Approximate values from a learned model for real and hypothetical materials (not simulated directly).

H₄K₂Mg (space group I4/mmm, no. 139), Sr-on-K substitution
functional: ML-r2SCAN with HSE06 band edges
remark: further charges may be stable
ε(+/0) − Ev: 4.4 eV